Estimates for ideal, clean interfaces

Immm Sr2PdO3(001) on P63mc CdS(0001)A by estimated r2SCAN+rVV10 => work of separation 0.85 J/m²